Estimates for ideal, clean interfaces

Pnma lanthanum ferrite (100)/F-43m zinc selenide (110) | ML-predicted r2SCAN+rVV10 | interfacial work of separation 1.2 J/m2
Pm-3m YZn(111) on F-43m CdS(110) | ML-predicted r2SCAN+rVV10 (remark: this method failed a lab check: work of separation) | interfacial work of separation 2.1 J/m2
P6/mmm titanium diboride (0001)/P63/mmc magnesium(10-10) | ML-predicted r2SCAN+rVV10 | interfacial work of separation 3.7 J/m2
Fm-3m yttrium antimonide (100)/I4/mmm Cs2HgO2(001) | ML-predicted r2SCAN+rVV10 (remark: this method failed a lab check: work of separation) | interfacial work of separation 0.3 J/m2
C2/c Pd5B2(201) on Cmcm CaAg(001) | ML-predicted r2SCAN+rVV10 | interfacial work of separation 2.7 J/m2
Im-3m lithium(100)/P-31m lithium hexafluorozirconate (20-21) | ML-predicted r2SCAN+rVV10 (remark: this method failed a lab check: work of separation) | interfacial work of separation 0.5 J/m2
Pnma iridium monosilicide (011)/Fm-3m platinum(111) | ML-predicted r2SCAN+rVV10 | interfacial work of separation 3.7 J/m2
P-6m2 MoC(10-10) on Pm-3m Pd3Sn(111) | ML-predicted r2SCAN+rVV10 | interfacial work of separation 3.2 J/m2
P21/m zirconium tritelluride (10-1)/P-3m1 silver subfluoride (10-10) | ML-predicted r2SCAN+rVV10 | interfacial work of separation 0.8 J/m2
I4/mmm indium(101)/Fm-3m lanthanum bismuthide (100) | ML-predicted r2SCAN+rVV10 | interfacial work of separation 0.9 J/m2
P4/nmm Ta2Se(001)/F-43m indium antimonide (100) | ML-predicted r2SCAN+rVV10 (remark: this method failed a lab check: work of separation) | interfacial work of separation 0.4 J/m2
Pm-3m Cu3Au(110)/P4/nmm strontium hydride chloride (001) | ML-predicted r2SCAN+rVV10 (remark: this method failed a lab check: work of separation) | interfacial work of separation 0.5 J/m2